A fitted model's guesses for possibly hypothetical materials (not simulated directly):

Calculations on amorphous Zr0.6Al0.4O1.8 on 1L-MoTe2 with ML-r2SCAN with hybrid band edges (remark: a learned potential made the glass; this method failed a lab check) yield an electron tunneling barrier of 1.47 eV. With ML-r2SCAN with hybrid band edges, we obtain for amorphous P0.7Pr0.3O2.2 on GaN (remark: a learned potential made the glass; this method failed a lab check; 4f levels left out) an electron tunneling barrier of 4.13 eV. Calculations on amorphous TiO1.71N0.19 on 1L-MoS2 with ML-r2SCAN with hybrid band edges (remark: a learned potential made the glass; this method failed a lab check) yield an electron tunneling barrier of 0.34 eV. Calculations on amorphous Lu2O3 on monolayer MoS2 with ML-r2SCAN with hybrid band edges (remark: a learned potential made the glass; this method failed a lab check) yield an electron tunneling barrier of 3.18 eV. With ML-r2SCAN with hybrid band edges, we obtain for amorphous ScO1.09N0.27 on 4H-SiC (remark: a learned potential made the glass; this method failed a lab check) an electron tunneling barrier of 0.17 eV. With ML-r2SCAN with hybrid band edges, we obtain for amorphous Nb0.6Hf0.4O1.4N0.6 on 4H-SiC (remark: a learned potential made the glass; this method failed a lab check) an electron tunneling barrier of -0.72 eV. With ML-r2SCAN with hybrid band edges, we obtain for amorphous Ga0.6La0.4O1.8 on 4H-SiC (remark: a learned potential made the glass; this method failed a lab check) an electron tunneling barrier of -0.03 eV. With ML-r2SCAN with hybrid band edges, we obtain for amorphous Ti0.7Si0.3O2 on InSb (remark: a learned potential made the glass; this method failed a lab check) an electron tunneling barrier of 2.24 eV. Calculations on amorphous Y2Mg2O5 on GaN with ML-r2SCAN with hybrid band edges (remark: a learned potential made the glass; this method failed a lab check) yield an electron tunneling barrier of 1.17 eV. Calculations on amorphous Ge0.6Hf0.4O1.22P0.52 on 4H-SiC with ML-r2SCAN with hybrid band edges (remark: a learned potential made the glass; this method failed a lab check) yield an electron tunneling barrier of 0.41 eV. With ML-r2SCAN with hybrid band edges, we obtain for amorphous Zr0.9La0.1O1.19N0.51 on GaN (remark: a learned potential made the glass; this method failed a lab check) an electron tunneling barrier of 0.75 eV. With ML-r2SCAN with hybrid band edges, we obtain for amorphous In0.6Si0.4O1.46N0.16 on 4H-SiC (remark: a learned potential made the glass; this method failed a lab check) an electron tunneling barrier of -1.22 eV. Calculations on amorphous Al0.8Hf0.2O1.02N0.25 on 1L-WSe2 with ML-r2SCAN with hybrid band edges (remark: a learned potential made the glass; this method failed a lab check) yield an electron tunneling barrier of 1.39 eV. With ML-r2SCAN with hybrid band edges, we obtain for amorphous Nb0.6Y0.4O1.8N0.2 on 4H-SiC (remark: a learned potential made the glass; this method failed a lab check) an electron tunneling barrier of -0.53 eV. With ML-r2SCAN with hybrid band edges, we obtain for amorphous Si0.9Ba0.1O1.9 on 4H-SiC (remark: a learned potential made the glass; this method failed a lab check) an electron tunneling barrier of 2.67 eV. With ML-r2SCAN with hybrid band edges, we obtain for amorphous Be0.9Mg0.1O on InGaAs2 (remark: a learned potential made the glass; this method failed a lab check) an electron tunneling barrier of 3.93 eV. With ML-r2SCAN with hybrid band edges, we obtain for amorphous B0.8Ba0.2O1.4 on Ge (remark: a learned potential made the glass; this method failed a lab check) an electron tunneling barrier of 3.79 eV. With ML-r2SCAN with hybrid band edges, we obtain for amorphous Zr0.6Ti0.4O2 on 1L-WS2 (remark: a learned potential made the glass; this method failed a lab check) an electron tunneling barrier of 0.71 eV. Calculations on amorphous Tb2O3 on monolayer MoTe2 with ML-r2SCAN with hybrid band edges (remark: a learned potential made the glass; this method failed a lab check; 4f levels left out) yield an electron tunneling barrier of 2.65 eV. Calculations on amorphous Be0.7Al0.3O0.84N0.21 on 4H-SiC with ML-r2SCAN with hybrid band edges (remark: a learned potential made the glass; this method failed a lab check) yield an electron tunneling barrier of 1.40 eV. Calculations on amorphous Hf0.6Nb0.4O1.34N0.57 on Si with ML-r2SCAN with hybrid band edges (remark: a learned potential made the glass; this method failed a lab check) yield an electron tunneling barrier of 0.14 eV. Calculations on amorphous Nd1O1.09N0.27 on InAlAs2 with ML-r2SCAN with hybrid band edges (remark: a learned potential made the glass; this method failed a lab check; 4f levels left out) yield an electron tunneling barrier of 1.12 eV. With ML-r2SCAN with hybrid band edges, we obtain for amorphous Si0.8Sc0.2O1.16N0.5 on GaN (remark: a learned potential made the glass; this method failed a lab check) an electron tunneling barrier of 2.98 eV. Calculations on amorphous Sr0.6Ba0.4O on GaN with ML-r2SCAN with hybrid band edges (remark: a learned potential made the glass; this method failed a lab check) yield an electron tunneling barrier of 0.82 eV. With ML-r2SCAN with hybrid band edges, we obtain for amorphous Al0.5Mg0.5O0.76N0.33 on InP (remark: a learned potential made the glass; this method failed a lab check) an electron tunneling barrier of 1.97 eV. Calculations on amorphous Ga2O3 on SiGe with ML-r2SCAN with hybrid band edges (remark: a learned potential made the glass; this method failed a lab check) yield an electron tunneling barrier of -0.33 eV. Calculations on amorphous In0.6Si0.4O1.46P0.16 on 4H-SiC with ML-r2SCAN with hybrid band edges (remark: a learned potential made the glass; this method failed a lab check) yield an electron tunneling barrier of -0.72 eV. With ML-r2SCAN with hybrid band edges, we obtain for amorphous La0.6Ga0.4O1.5 on InP (remark: a learned potential made the glass; this method failed a lab check) an electron tunneling barrier of 2.15 eV. With ML-r2SCAN with hybrid band edges, we obtain for amorphous Hf0.6Ta0.4O1.6N0.4 on InP (remark: a learned potential made the glass; this method failed a lab check) an electron tunneling barrier of 1.76 eV. Calculations on amorphous La0.6Hf0.4O1.46N0.16 on GaN with ML-r2SCAN with hybrid band edges (remark: a learned potential made the glass; this method failed a lab check) yield an electron tunneling barrier of 1.65 eV. With ML-r2SCAN with hybrid band edges, we obtain for amorphous Be0.8Zn0.2O on 4H-SiC (remark: a learned potential made the glass; this method failed a lab check) an electron tunneling barrier of 0.85 eV.